These calculated values have been blurred a little, so none is exact

crystal; case; theory; remark; result
zinc-blende InP; nearest-neighbor pair of a vacant P site and Sn substituting for In; approximate HSE06; at or just beyond a band edge in HSE06; ε(0/-1) referenced to the valence band edge 1.62 eV
4H-SiC; Ge on Si's site next to interstitial C; approximate HSE06; -; ε(0/-1) above the valence band maximum 2.19 eV